Machine-learned estimates follow: all values approximate what the named method would give, and none is a calculation or measurement. Some random noise has been added.

At the surrogate HSE06 level, the incremental binding energy (separate cluster and interstitial minus the combined complex, all neutral) for an interstitial zinc atom trapped by the Mg4V cluster in diamond-cubic Ge (Fd-3m, #227) is about 3.2 eV.
The entry for the Co_Cu-Br_O complex in Cu2O (Pn-3m, cubic) records the surrogate HSE06 association energy (neutral defects, > 0 is attractive) as 0.3 eV.
Q: What is the surrogate r2SCAN work of separation (relaxed separated slabs minus the joined interface, per unit area, with the impurity on its preferred side) for the Pb (111)/Ti-terminated Ti2AlC (0001) (211 MAX structure) interface after the addition of carbon at a dose of 1.1e15 cm^-2 (remark: not checked against measurements)? A: 0.74 J/m^2.
Applied to a Mn interstitial paired with substitutional Au on the Ge site (Mn<sub>i</sub>–Au<sub>Ge</sub>) in zinc-blende SiGe (F-43m, No. 216, an ordered alloy), surrogate HSE06 gives the binding energy (positive if they attract) (between neutral defects) as 1.6 eV.
[surrogate r2SCAN] The segregation energy (final minus initial energy as the dopant leaves the semiconductor interior for the best interface site) for substitutional selenium at the interface that Si (001) forms with Pt2Ge (remark: an idealized interface) is -2.6 eV.
Entry for the Na(i)–Ta(N) center in sinoite (disilicon dinitride oxide): surrogate HSE06 binding energy (positive if they attract) (between neutral defects) = 0.2 eV.
The relaxed separation work that surrogate r2SCAN assigns to the interface between In (101) and La-terminated La2SiO5 (010) (X1 oxyorthosilicate structure) containing 2.4 atoms/nm² of silicon (remark: not checked against measurements) is 0.7 J/m^2.
Using surrogate r2SCAN, we find that the relaxed separation work (lower of the values for leaving the impurity on the film or on the substrate) for the Rh (001)/HfO2 (001) (tetragonal zirconia structure) junction incorporating fluorine at a coverage of 0.89 ML (remark: not checked against measurements) is about 0.2 J/m^2.
The surrogate r2SCAN data give the interface segregation energy (referenced to the dopant inside the semiconductor, negative if the best interface site attracts it) for one zirconium atom in an interstitial position at an interface site in the Mo3Si/Ge (111) stack (remark: an idealized interface) as -3.15 eV.
The table lists the surrogate r2SCAN energy of segregation (dopant at the optimal interface site minus dopant in the semiconductor) for an interstitial ruthenium atom sitting between the Pt film and the Ge (001) surface (remark: an idealized interface) as -1.62 eV.
Note on the As_Si–Ptᵢ center in diamond cubic elemental silicon (Fd-3m): binding energy (positive if they attract) (between neutral defects) with surrogate HSE06 is about 0.9 eV.
Turning to a layer of Nb (110) on a substrate of YB-terminated YB2 (11-21) (aluminium diboride structure) with an amount of nitrogen equivalent to 0.83 ML sandwiched between them (remark: not checked against measurements), the surrogate r2SCAN interfacial work of separation amounts to 2.6 J/m^2.
The predicted relaxed separation work (lower of the values for leaving the impurity on the film or on the substrate) for the Na (110)/TaB (111) (CrB structure) junction incorporating nitrogen at a dose of 9.8e14 cm^-2 (remark: not checked against measurements), using surrogate r2SCAN, is about 1.60 J/m^2.
The surrogate r2SCAN number for the relaxed work of separation of In (101) deposited over fluorine at a dose of 1.4e15 cm^-2 on MgF2 (110) (rutile structure) (remark: not checked against measurements) is 0.7 J/m^2.
Property: binding energy (positive if they attract) (between neutral defects); system: a Re_Sc-Ni_i pair in cubic Sc2O3; surrogate HSE06 value: 1.36 eV.
